Machine-learning estimates, not calculations

* P42/mnm TiO2(110) on Pnma BiF3(101): surrogate r2SCAN+rVV10 work of separation 0.85 J/m^2
* P-43m Cu3TaSe4(100) on F-43m BeSe(100): surrogate r2SCAN+rVV10 work of separation 0.57 J/m^2
* SrCaGe(001) deposited on InTaO4(010): surrogate r2SCAN+rVV10 work of separation 1.62 J/m^2
* Ru2B3(10-12) deposited on ZnSnAs2(101): surrogate r2SCAN+rVV10 (remark: this method failed a lab check: work of separation) work of separation 2 J/m^2
* cubic La(111) deposited on LaMg(110): surrogate r2SCAN+rVV10 work of separation 1.69 J/m^2
* P63/mmc Hf(0001) on P4/nmm SnO(001): surrogate r2SCAN+rVV10 (remark: this method failed a lab check: work of separation) work of separation 1.56 J/m^2
* ScB12(111) deposited on PbSb2O6(11-20): surrogate r2SCAN+rVV10 (remark: this method failed a lab check: work of separation) work of separation 3.36 J/m^2
* Im-3m Cr(100) on Pm-3n Mo3Si(111): surrogate r2SCAN+rVV10 work of separation 4.06 J/m^2
* Cu2ZnGeSe4(001) deposited on Sr2Sn(001): surrogate r2SCAN+rVV10 work of separation 1.22 J/m^2
* Pm-3m Fe4N(110) on P63/mmc MnBi(10-10): surrogate r2SCAN+rVV10 work of separation 2.4 J/m^2
* BeTe(111)A deposited on InVO4(010): surrogate r2SCAN+rVV10 work of separation 1.55 J/m^2
* IrSi(011) deposited on cubic La(100): surrogate r2SCAN+rVV10 work of separation 3.32 J/m^2
* Ti2AlC(0001) deposited on cubic ZnS(110): surrogate r2SCAN+rVV10 (remark: this method failed a lab check: work of separation) work of separation 2.98 J/m^2
* ScSb(100) deposited on NdB6(111): surrogate r2SCAN+rVV10 work of separation 1 J/m^2
* TaN(10-10) [P-6m2] deposited on ZnSnAs2(110): surrogate r2SCAN+rVV10 (remark: this method failed a lab check: work of separation) work of separation 0.48 J/m^2
* HfGe2(021) deposited on BiGaO3(010): surrogate r2SCAN+rVV10 (remark: this method failed a lab check: work of separation) work of separation 0.39 J/m^2